Calculated results with some random noise added

Task: estimate the approximate HSE06 result for the nearest-neighbour pair of Al occupying one Si site and Al substituting for Si in diamond cubic Si (Fd-3m).
Answer: ε(0/-1) above the valence band maximum 0.31 eV